Properties predicted by machine learning for known or invented materials.

| Crystal | Space group | Method | E_ads of OH (HSE06+D4) [eV] |
|---|---|---|---|
| Ba3Ca2Zn4Cu6O15 (0 1 0) | #1 | an ML model of the study of adsorption in HSE06+D4 (starting from r²SCAN's structures) | 0.5 |